Rough figures, taken from calculations and perturbed at random

HfO2 (Pca21), Si_Hf-Sr_Hf complex by approximate HSE06 (remark: some electrons of Si_Hf–Sr_Hf(-4) may be the host's own) → complex binding energy for total charge -4 -0.09 eV
diamond cubic Si (Fd-3m), Bi on Si's site next to Bi on Si's site by approximate HSE06 → binding energy when E_F lies at the valence band's top -0.49 eV